- SrZnAsF (space group P4/nmm), F vacancy: ML-r2SCAN with HSE06 band edges (remark: further charges may be stable) charge-state transition level (+1/0) referenced to the VBM 1.36 eV
- Nb3SBr7 (space group P3m1), Se dopant on a Br site: ML-r2SCAN+rVV10 with HSE06 band edges (remark: further charges may be stable) charge-state transition level (+1/0) referenced to the VBM 0.14 eV
- CaZn2O3 (space group Imm2), O vacancy: ML-DD-RSH-CAM (remark: further charges may be stable) charge-state transition level (+1/0) referenced to the VBM 3.42 eV
- aluminum carbide (space group R-3m), Mn dopant on an Al site: ML-hybrid DFT (HSE06) (remark: further charges may be stable) charge-state transition level (+1/0) referenced to the VBM 0.53 eV